- MoSi2(110)/GdGaO3(100): ML-r²SCAN+rVV10 (remark: this method failed a lab check) separation work 1.6 J m-2
- TiSe2(0001)/cubic HfO2(111): ML-r²SCAN+rVV10 (remark: this method failed a lab check) separation work 0.4 J m-2
- NiAl(110)/orthorhombic As2Te3(100), fit 2: ML-r²SCAN+rVV10 (remark: this method failed a lab check) separation work 0.9 J m-2
- MgPd(111)/trigonal Pr2O3(0001): ML-r²SCAN+rVV10 (remark: this method failed a lab check) separation work 1.2 J m-2
- HoHg(110)/InSb(110): ML-r²SCAN+rVV10 (remark: this method failed a lab check) separation work 1.4 J m-2
- SrMnO3(100)/ZrGeTe4(010): ML-r²SCAN+rVV10 (remark: this method failed a lab check) separation work 0.6 J m-2
- CaF2(110)/Gd2O3(110), fit 2: ML-r²SCAN+rVV10 (remark: this method failed a lab check) separation work 1.9 J m-2
- Pm-3m ScPt3(100) on P42/m PdS(101), fit 2: ML-r²SCAN+rVV10 (remark: this method failed a lab check) separation work 2.7 J m-2